Predictions of a model fitted to DFT for possibly hypothetical materials

With ML-r2SCAN+rVV10, we obtain for Sn0.57Al0.22Si0.17Ga0.04O1.87 glass (remark: a learned potential made the glass) a gravimetric density of 5.2 g cm⁻³.

Calculations on Cu3Bi3As3Au4 (P-43m) with ML-GGA-PBEsol yield an estimated band gap of 0.0 eV.

Calculations on Sc4Bi2In5 (P2/m) with ML-r²SCAN yield a bulk modulus K of 63 GPa.

With ML-r²SCAN, we obtain for the Y4MgCu3(010) surface (Pmmm) a H2O adsorption energy (r2SCAN) of -1.0 eV.

With ML-r2SCAN+rVV10, we obtain for amorphous Ta63W31Te6 oxide (remark: a learned potential made the glass) a gravimetric density of 6.6 g cm⁻³.

Calculations on the Sr3P14(100) surface (P21/c) (from the bulk band edges) with ML-r2SCAN+rVV10 yield an IP of 4.9 eV.

With ML-HSE, we obtain for InClF2 (P42/mnm) an estimated band gap of 4.2 eV.

With ML-r2SCAN+rVV10, we obtain for amorphous Ti97Ca3 oxide (remark: a learned potential made the glass) a gravimetric density of 3.9 g cm⁻³.